A machine-learned model estimated all of the following values to approximate the stated functional; they are not calculations or measurements. Some random noise has been added.

With the ML-estimated r2SCAN+rVV10 functional, the separation energy per unit area (after relaxation, impurity kept on the side that minimizes the energy) for Au(111) bonded to Si-ended X1 oxyorthosilicate-type La2SiO5(010) with Mn at a dose of 1.0e15 cm^-2 in between (remark: this method failed a lab check: a work of adhesion's change between two substrates) works out to about 1.3 J/m².
If ML-estimated r2SCAN+rVV10 is used for a film of Ag(111) on baddeleyite-type ZrO2(-111) with O at a coverage of 0.44 ML at the interface (remark: this method failed a lab check: a work of adhesion's change between two substrates), the resulting interfacial work of separation (both surfaces relaxed, impurity retained by the one that binds it more strongly) is 1.11 J/m².
According to ML-estimated r2SCAN, the relaxed separation energy per unit area for the Rh(111)/rutile-type TiO2(101) boundary decorated with H at a dose of 1.1e15 cm^-2 (remark: not checked against measurements) equals 0.24 J/m2.
Note that the ML-estimated r2SCAN relaxed film-substrate work of separation for the RuAl(110)-on-YAlO3(100) (orthorhombic perovskite structure) interface carrying C at 0.17 monolayer coverage (remark: not checked against measurements) is about 1.43 J/m².
The predicted relaxed interfacial work of separation for Cu(001) deposited over S impurities at 1.0e15 cm⁻² on ζ-Fe2N-type W2C(111) (remark: not checked against measurements), using ML-estimated r2SCAN, is about 1.05 J/m2.
Going by ML-estimated r2SCAN+rVV10, the relaxed work of adhesion for Sb(0001) in contact with RuB2(110) (ruthenium diboride structure) across an interface containing Mg at a dose of 6.1e14 cm^-2 (remark: this method has passed no lab check, and failed one on pairs that react) should be 1.23 J/m2.
This section concerns TiN(001) in contact with ε-TaN-type TaN(11-20) across an interface containing H at a dose of 3.8e14 cm^-2 (remark: not checked against measurements), whose interfacial work of separation in ML-estimated r2SCAN is about 0.27 J/m².
ML-estimated r2SCAN+rVV10 relaxed separation energy per unit area for the TiN(001)/C-ended W2C(110) (ζ-Fe2N structure) interface after the addition of an amount of F equivalent to 1/2 ML (remark: this method has passed no lab check, and failed one on pairs that react): 1.7 J/m².
